ML-r²SCAN+rVV10 gives orthorhombic Ga₉Ce₈Ba₆Sb₁₂ in #36 a formation energy of -1.0 eV/atom.
ML-DFT (r2SCAN) predicts that rhombohedral HfFr₂Te₃O₁₂ in #166 has a formation energy of -1.8 eV/atom.
ML-DFT-PBEsol predicts that orthorhombic OsRe₅Ti₁₄ScB₁₈ in #42 has a formation energy of -0.9 eV/atom.
ML-r²SCAN+rVV10 gives PaZn3C in Pm-3m a formation energy of -0.1 eV/atom.